To the reader: each result here is what a machine-learned model estimates the named functional would give, not a calculation or measurement. Some random noise has been added.

At the surrogate r2SCAN level, the work of separation after relaxation for the interface between Sn(100) and Sc-ended aluminium diboride-type ScB2(0001) containing B impurities at 1.1e15 cm⁻² (remark: not checked against measurements) is 1.36 J/m2.
Method: surrogate r2SCAN; property: work of adhesion (energy per area to part the interface into relaxed surfaces, leaving the impurity where the energy is lower); structure: a layer of Sn(100) on a substrate of Mo2N(100) (anti-anatase structure) with an amount of F equivalent to 0.80 ML sandwiched between them (remark: not checked against measurements); value: 0.3 J/m².
With the surrogate HSE06 functional, the defect-pair binding energy for the Ti interstitial adjacent to an interstitial Pt atom in Si2N2O (Cmc21) (remark: all defects neutral) works out to 2.0 eV.
In the surrogate r2SCAN description of Na(110) deposited over 7.4 atoms of S per square nanometre on LaAlO3(11-20) (rhombohedral perovskite structure) (remark: not checked against measurements), the relaxed separation energy per unit area is about 0.1 J/m2.
We report the surrogate r2SCAN work of separation after relaxation for the interface between Os(0001) and rhenium diboride-type ReB2(11-20) containing S at a dose of 4.0e14 cm^-2 (remark: not checked against measurements) as about 2.2 J/m2.
Note that the surrogate HSE06 binding energy (energy released when two neutral defects form a neutral pair) for P at a site normally held by B next to the C interstitial in BAs is 1.41 eV.
Q: What is the surrogate HSE06 neutral-interstitial binding energy for a single Fe interstitial bound to the Ga2V cluster in germanium? A: 3.0 eV.
Note on an interface between LaSn3 and Si(110) containing interstitial H (remark: an idealized interface): energy of segregation (dopant at the optimal interface site minus dopant in the semiconductor) with surrogate r2SCAN is about -1.7 eV.
Entry for the 1NN complex of a vacancy left by a missing W atom with Cr substituting for W in WS2 (P63/mmc): surrogate HSE06 neutral binding energy (referenced to the two isolated neutral defects, positive if pairing is favoured) = -0.1 eV.
We consider substitutional W on the Si site and a single Y atom replacing Si on neighbouring sites in SiC (F-43m) (remark: all defects neutral), for which the surrogate HSE06 defect-pair binding energy is 0.8 eV.
Surrogate HSE06 puts the complex binding energy (sum of the two neutral formation energies minus that of the neutral pair) for the nearest-neighbour pair of an interstitial H atom and an interstitial S atom in ZnO (P63mc) at 1.9 eV.
